SrSc2Sb3Pd3 (#46) was studied in ML-r2SCAN+rVV10, where its interband ε2 (5 eV) equals 7.83.